Machine-learning estimates, not calculations

formula, functional, remark, work of separation [J/m²]
cubic HfC(100) on a tetragonal V₅Si₃(100) substrate, ML-r2SCAN+rVV10, -, 4.9
cubic HoS(100) on a cubic ZrRu(110) substrate, ML-r2SCAN+rVV10, -, 2.2
cubic Ni(100) on a tetragonal CaZnF₄(101) substrate, ML-r2SCAN+rVV10, this method failed a lab check: work of separation, 1.1
tetragonal VNi₃(112) on a tetragonal Si₃Ge(112) [diamond structure (110)] substrate, ML-r2SCAN+rVV10, this method failed a lab check: work of separation, 3.8
cubic Fe(110) on a tetragonal Hf₂Ge(211) substrate, ML-r2SCAN+rVV10, -, 3.9
P6/mmm NbAu2(10-11) on R-3m Sb2Te2Se(0001), ML-r2SCAN+rVV10, this method failed a lab check: work of separation, 1.1
GaSe(0001) (P6₃/mmc) on an orthorhombic Y₃TaO₇(110) substrate, ML-r2SCAN+rVV10, -, 0.4
tetragonal Sr₂ZnN₂(001) on a cubic MnSe(100) substrate, ML-r2SCAN+rVV10, -, 1.4